A fitted model's guesses for materials that may not exist (not simulated directly):

[ML-DFT (r2SCAN)] MoFe₉Al₂ in P4/mmm, tetragonal: mean interband ε2 from 800 to 2500 nm = 54.3
[ML-DFT (r2SCAN)] Mn₂ZnRe₂AgPt₂ in P4̄3n, cubic: mean interband ε2 from 800 to 2500 nm = 44.3
[ML-DFT (r2SCAN)] Ga₈Si in I4/mmm, tetragonal: mean interband ε2 from 800 to 2500 nm = 71.6
[ML-DFT (r2SCAN)] MgZr₃Ge₂ in P4/mmm, tetragonal: mean interband ε2 from 800 to 2500 nm = 27.9
[ML-r2SCAN+rVV10] HgIn₄P₅ in I4̄, tetragonal: mean interband ε2 from 800 to 2500 nm = 5.4
[ML-DFT (r2SCAN)] CuPt2As in Cmcm: mean interband ε2 from 800 to 2500 nm = 34.1
[ML-DFT (r2SCAN)] YIrGe₂ in Cmcm, orthorhombic: mean interband ε2 from 800 to 2500 nm = 24.8
[ML-DFT (r2SCAN)] SrAgCuFe3 in Fmmm: mean interband ε2 from 800 to 2500 nm = 31.5
[ML-DFT (r2SCAN)] YbSbPd in I4/mmm, tetragonal: mean interband ε2 from 800 to 2500 nm = 22.1
[ML-DFT (r2SCAN)] Ca₂SnPd₅ in Cmcm, orthorhombic: mean interband ε2 from 800 to 2500 nm = 37.2
[ML-DFT (r2SCAN)] Ir₃H in Pm3̄n, cubic: mean interband ε2 from 800 to 2500 nm = 71.6
[ML-DFT (r2SCAN)] Ag₂Au₃Al₂ in P4₂/mmc, tetragonal: mean interband ε2 from 800 to 2500 nm = 42.8
[ML-DFT (r2SCAN)] La₂Sn₃Bi₂Pd₈Au₄ in P4mm, tetragonal: mean interband ε2 from 800 to 2500 nm = 37.7
[ML-DFT (r2SCAN)] Hf₃Ni₂AuTi₃ in P6̄2m, hexagonal: mean interband ε2 from 800 to 2500 nm = 42.9
[ML-DFT (r2SCAN)] ZrVTi in I4mm, tetragonal: mean interband ε2 from 800 to 2500 nm = 42.3
[ML-DFT (r2SCAN)] Ca₃Mg₈Ga₃ in Immm, orthorhombic: mean interband ε2 from 800 to 2500 nm = 49.2